* SiOSe (C2): ML-r2SCAN + SOC conduction spin splitting 0 meV
* Cs3GaS3 (C2/m): ML-r2SCAN + SOC conduction spin splitting 0 meV
* Li3SbS3 (R3c): ML-r2SCAN + SOC conduction spin splitting 12 meV
* Cs2NaTe2PtCl11 (I4mm): ML-r2SCAN + SOC conduction spin splitting 2 meV
* Pb15CO17 (Cm): ML-r2SCAN + SOC conduction spin splitting 24 meV
* BiCo3O6 (C2/m): ML-r2SCAN + SOC conduction spin splitting 0 meV
* Cs3RbNi3F10 (I4/mmm): ML-r2SCAN + SOC conduction spin splitting 0 meV
* Rb2Sc3AsOF14 (I4mm): ML-r2SCAN + SOC conduction spin splitting 0 meV
* Sr2CaO2Cl2 (C2/m): ML-r2SCAN + SOC conduction spin splitting 0 meV
* B10H9BrO5 (P-1): ML-r2SCAN + SOC conduction spin splitting 0 meV
* H2O (I41/amd): ML-r2SCAN + SOC conduction spin splitting 0 meV
* Li2B3S4Cl3 (P212121): ML-r2SCAN + SOC conduction spin splitting 0 meV